Calculated results with some random noise added

approximate HSE06 run on rhombohedral LaAlO3 in R-3c, Al vacancy finished: 0/-3 transition level relative to the CBM (downward) = 3.99 eV
approximate HSE06 run on monoclinic ZrO2, extra F atom between lattice sites adjacent to Si on the Zr sublattice (remark: some electrons of Si_Zr–F_i(-3) may be the host's own; Si_Zr–F_i can rearrange into a lower defect; some electrons of Si_Zr(-2) may be the host's own; F_i can rearrange into a lower defect) finished: binding energy of the pair in charge state -3 = 0.03 eV
approximate r2SCAN run on SiO2 in P3221, N_O with a neighbouring V_O in charge state -1, α-quartz (remark: At the highest saddle the closed shell isn't the lowest electronic state) finished: migration barrier (along [0 0 1]) = 5.21 eV
approximate r2SCAN run on Si, 0 state of mobile interstitial W, diamond-cubic (remark: At the highest saddle the closed shell isn't the lowest electronic state; If the spin changes on the way, to 2 unpaired electrons, the barrier in r2SCAN could be as low as 2.33 eV; If the spin changes on the way, to 2 unpaired electrons, the barrier in HSE06 could be as low as 2.27 eV; If the spin changes on the way, to 4 unpaired electrons, the barrier in r2SCAN in the smaller cell could be as low as 2.49 eV) finished: hopping barrier for long-range diffusion (in all three dimensions) = 2.93 eV